Surrogate-model predictions

Calculations on the N-on-O substitution next to the O vacancy in monoclinic HfO2 with estimated HSE06 (remark: shallow levels aren't counted) yield a transition level above valence band (+4/+1) of 1.31 eV.